{"formula": "K2RuCl5F", "sg": "I4mm", "xc": "ML-r2SCAN+rVV10", "magnetic moment per atom [μB per atom]": 0.000}
{"formula": "Y2V2Ga", "sg": "Immm", "xc": "ML-r2SCAN meta-GGA", "ρ [g/cm^3]": 5.37}
{"formula": "Y2Pd3PtGe4", "sg": "P2", "xc": "ML-r2SCAN meta-GGA", "plasmonic quality factor −ε_1/ε_2 at 633 nm": 0.43}
{"formula": "Fr3BAs2", "sg": "C2/c", "case": "(1 1 0) surface plane", "xc": "ML-r2SCAN+rVV10", "occupied surface-state level above the bulk VBM [eV]": 0.130}